amorphous SiO$_2$ with a Bi$_3$Sc overlayer by ML-DFT (r2SCAN) (remark: a learned potential made the glass; this method failed a lab check) => effective work function 3.92 eV
LiHoCdP2 in I-4c2, C-on-P substitution, optimal growth conditions for forming the defect by ML-r²SCAN with HSE06 band edges (remark: further charges may be stable) => formation energy (E$_F$ = E$_g$/2) 2.59 eV
Sc$_3$InN(111) on a Ba$_3$P$_2$O$_8$(0001) substrate by ML-r²SCAN+rVV10 (remark: this method failed a lab check) => W$_{sep}$ 0.60 J/m²
Ni$_2$LaKO$_4$ in P4/mmm by ML-DFT (r2SCAN) => CBM effective mass 0.91 m_0